formula; symmetry; case; theory; valence band maximum below the vacuum level [eV]
Ge1 Mg7 S24 Zn16; Pm, No. 6; (12-1) surface; ML-r2SCAN+rVV10; 5.6
Ca1 Mg1 Te2; R-3m, No. 166; (10-14) surface; ML-DFT-r2SCAN; 5.0